A fitted model's guesses for materials that may not exist

Ni2Al8Te5Se12 (space group C2, #5) by ML-r2SCAN+rVV10 -> predicted band gap 0.36 eV
Mo (110) on SrMoO4 (001) by ML-r2SCAN+rVV10 with HSE06 band edges -> electron barrier 0.80 eV
I41md TaAs(001) on C2/c Nb2O5(100) by ML-r2SCAN+rVV10 with HSE06 band edges (remark: this method failed a lab check) -> electron barrier 0.38 eV
NbN (100)/ML WS2 contact by ML-r2SCAN+rVV10 -> unrelaxed work of separation 1.01 J/m²
InBiBa2Se5 (space group Cmc2_1, #36), Sn_In by ML-HSE06 hybrid DFT (remark: further charges may be stable) -> transition level above valence band (0/-1) 1.44 eV
Rb2GeTeS2 (space group P222_1, #17), Vac_S[0], sulfur-rich environment by ML-r2SCAN+rVV10 -> formation energy 1.75 eV
Y2Te3 (space group R-3m), (0001) surface by ML-r2SCAN+D4 -> ionization energy 6.24 eV
TiC (100)/ML GaSe contact by ML-r2SCAN+rVV10 with HSE06 band edges (remark: this method failed a lab check) -> electron barrier 1.04 eV